* CsMn2Cl5 (Cmcm): ML-r2SCAN+U+rVV10 electron band mass 6.1 m_0
* orthorhombic Zr2AlBiIr (Cmc21): ML-r2SCAN+rVV10 predicted band gap Eg 0.00 eV
* TlPbCuAs2O5 (P-1), neutral O vacancy, O-rich: ML-r2SCAN meta-GGA ΔEf 3.01 eV
* largely disordered Ir3La on amorphous Al2O3, with 4.5 O/nm² at the interface: ML-r2SCAN meta-GGA (remark: a learned potential made the glass; this method failed a lab check) effective work function (EWF) 4.21 eV
* tetragonal La4Sn4O4SeS3 (P4mm): ML-r2SCAN meta-GGA (remark: without LO-TO splitting) highest-frequency Γ mode without LO–TO splitting 449 cm⁻¹
* Si0.09375Ge0.90625/Si on GaAs(110): ML-HSE06+SOC (remark: this method failed a lab check) CBM of Si relative to Si0.09375Ge0.90625 -0.44 eV
* Tb2PdSb4 (P-4m2): ML-r2SCAN meta-GGA B0 74 GPa
* orthorhombic Ba2NaMg3PPt20 (P212121): ML-r2SCAN meta-GGA Drude plasma energy ħΩ_p 2.88 eV
* orthorhombic RhAsS3 (Pnma), S monovacancy, in the growth regime where the defect forms most readily: ML-r2SCAN with HSE06 band edges (remark: further charges may be stable) formation energy with the Fermi level at midgap 1.38 eV
* amorphous Nb2O5-SiO2 (molar ratio 72.4:27.6): ML-r2SCAN+rVV10 (remark: a learned potential made the glass) modulus of elasticity in tension 62 GPa
* Y2Se3 (Fddd), Y migration by the vacancy mechanism, charge: 3, path: the easiest: ML-HSE06 on a learned potential's paths diffusion barrier 1.27 eV
* InP/AlAs0.8125Sb0.1875 on InP(001): ML-HSE06+SOC (remark: this method failed a lab check) VBM of InP relative to AlAs0.8125Sb0.1875 -0.26 eV